A fitted model's guesses for real and hypothetical materials (not simulated directly)

(111) LiAlB3 surface (No. 205) / ML-r²SCAN / E_vac − EF 3.89 eV
(01-13) InSbSiSe5 surface (No. 156) / ML-rev-vdW-DF2 / E_vac − EF 5.17 eV
(01-12) Mo3N surface (No. 167) / ML-r²SCAN / E_vac − EF 4.06 eV
(10-10) Mg14Sc7TaNb surface (No. 157) / ML-r²SCAN / E_vac − EF 3.49 eV
(11-21) Hf5Cr5Si7 surface (No. 162) / ML-PBEsol / E_vac − EF 4.29 eV
(10-10) Zr5As3C surface (No. 193) / ML-r²SCAN / E_vac − EF 4.19 eV
Y5S7 (C2/m), (010) surface / ML-r²SCAN / E_vac − EF 3.33 eV
(112) Sr2Al2Si2IrPd2 surface (No. 119) / ML-r²SCAN / E_vac − EF 3.60 eV